# Output of a DFT surrogate for real and hypothetical materials

With ML-r2SCAN+rVV10, we obtain for P-31m BaSb2O6(10-11) on Pnma Ni2Ge(100), fit 3 (remark: this method failed a lab check) an ideal work of separation of 1.54 J/m2.